Calculated results with some random noise added

Formula; Symmetry; Case; Functional; Remark; Result
α-quartz SiO2; -; nearest-neighbor pair of sulfur in place of one oxygen atom and aluminum substituting for silicon; approximate HSE06; "Al_Si–S_O(+3) may not be converged; S_O(+2) may not be converged; the host may rearrange around S_O(+2)"; Fermi-level-dependent binding energy at the valence band's top 4.15 eV
ZrO2; -; Zr-site Ge with an adjacent Zr vacancy, q = -4, monoclinic; approximate HSE06; -; energy barrier for diffusion (excluding formation) (along [0 0 1]) 3.08 eV
α-Al2O3; R-3c; Si at a site normally held by Al directly beside one Ga atom in place of a host Al atom; approximate HSE06; -; transition level below conduction band (+1/-1) 1.47 eV
wurtzite GaN; -; 1NN complex of Fe at a site normally held by Ga with an empty Ga lattice site; approximate HSE06; -; location of ε(-1/-2) above the valence band edge 2.34 eV
orthorhombic Si2N2O; -; F_O substitution next to a vacant N site; approximate HSE06; "F_O–v_N(0) can rearrange into a lower defect; F_O–v_N can rearrange into a lower defect; v_N can rearrange into a lower defect"; binding energy (positive if they attract) (F_O(+1) + v_N(-1) → F_O–v_N(0)) 2.15 eV
diamond cubic Si; Fd-3m; nearest-neighbor pair of a Si interstitial and As in place of one Si atom; approximate HSE06; As_Si–Si_i(0) has rearranged away from the named sites; thermodynamic charge transition level (+1/0) from the valence band 0.71 eV
rhombohedral LaAlO3; -; F in place of one O atom next to a vacancy on the O site; approximate HSE06; -; distance of the +2/+1 level below the conduction band 2.08 eV
zinc-blende GaAs; -; one Ga atom in place of a host As atom directly beside Si substituting for As; approximate HSE06; -; binding energy (positive if they attract) (Ga_As(+1) + Si_As(-1) → Ga_As–Si_As(0)) 0.51 eV
hexagonal La2O3; P-3m1; one Y atom in place of a host La atom and one N atom in place of a host O atom side by side; approximate HSE06; the host may rearrange around N_O–Y_La(+2); +2/0 ionization level above the VBM 2.53 eV
bixbyite Sc2O3; -; Zr on Sc's site next to interstitial H; approximate HSE06; -; binding energy (positive if they attract) (Zr_Sc(-1) + H_i(-1) → Zr_Sc–H_i(-2)) -0.14 eV
CaF2; -; substitutional Si on the Ca sublattice diffusing with a Ca vacancy in the 0 charge state, fluorite-type; approximate HSE06; -; migration barrier (in all three dimensions) 1 eV
monoclinic HfO2; -; Sn_Hf substitutional defect with the N-on-O substitution as its nearest neighbour; approximate HSE06; -; E(+1/-1) − E_VBM 2.11 eV
bixbyite In2O3; Ia-3; nearest-neighbor pair of a missing O atom and substitutional Hf on the In sublattice; approximate HSE06; -; energy gain upon Hf_In(+1) + v_O(+1) + e⁻ → Hf_In–v_O(+1) -0.44 eV
4H-SiC; -; Cl occupying one C site directly beside one Mg atom in place of a host Si atom; approximate HSE06; -; energy of the +1/0 transition below the conduction band bottom 0.67 eV
monoclinic Ga2O3; -; iron on the gallium site next to substitutional zirconium on the gallium sublattice; approximate HSE06; -; fixed-charge binding energy for Fe_Ga(0) + Zr_Ga(+1) → Fe_Ga–Zr_Ga(+1) 0.64 eV
germanium; -; In in place of one Ge atom paired with P on the Ge site; approximate HSE06; -; energy lowering upon pairing, In_Ge(-1) + P_Ge(+1) → In_Ge–P_Ge(0) 0.69 eV
zinc-blende SiGe; -; nearest-neighbor pair of a F_i interstitial and a missing germanium atom, an ordered alloy; approximate HSE06; "v_Ge–F_i(+1) can rearrange into a lower defect; v_Ge–F_i can rearrange into a lower defect"; thermodynamic +1/-1 level above the valence band 0.43 eV
HfZrO4; Pc; F_O-Ti_Hf complex, an ordered alloy; approximate HSE06; -; thermodynamic 0/-1 level above the valence band 5.15 eV
β-Si3N4; -; B at a site normally held by Si next to one O atom in place of a host N atom; approximate HSE06; -; binding energy (positive if they attract) (B_Si(-1) + O_N(+1) → B_Si–O_N(0)) 1.95 eV
SnO2; P42/mnm; hafnium migration by the interstitial mechanism, rutile, charge +4; approximate HSE06; -; migration barrier (along [0 0 1]) 0.67 eV
cubic BAs; F-43m; nearest-neighbor pair of a missing arsenic atom and silicon substituting for arsenic; approximate HSE06; "Si_As–v_As(0) can rearrange into a lower defect; v_As(+1) can rearrange into a lower defect"; binding energy (positive if they attract) (Si_As(-1) + v_As(+1) → Si_As–v_As(0)) 0.94 eV
cubic Y2O3; Ia-3; complex of the Si_Y substitutional defect and an empty Y lattice site at nearest-neighbour separation; approximate HSE06; the host may rearrange around Si_Y–v_Y(+1); (+1/-2) level measured from the valence band maximum 2.19 eV
C54 titanium disilicide; -; vacancy-mediated vanadium diffusion on the Ti sublattice; approximate r2SCAN; -; Em along [0 1 1] 4.22 eV
wurtzite AlN; -; single B atom replacing Al and Li occupying one Al site side by side; approximate HSE06; "the host may rearrange around B_Al–Li_Al(+2); the host may rearrange around B_Al–Li_Al(+1)"; thermodynamic +2/+1 level above the valence band 0.67 eV
bulk 2H-MoS2; -; tungsten on the molybdenum site beside phosphorus on the sulfur site; approximate HSE06; -; E_B (neutral) -0.01 eV
anatase TiO2; -; substitutional aluminum on the titanium sublattice; approximate HSE06; -; location of ε(0/-1) above the valence band edge 0.47 eV